| formula | symmetry | theory | ΔEf [eV atom⁻¹] |
|---|---|---|---|
| BaNiAlSi2 | Pnma | ML-DFT-r2SCAN | -0.4 |
| Ba3In2Zr3 | Amm2 | ML-DFT-r2SCAN | -0.2 |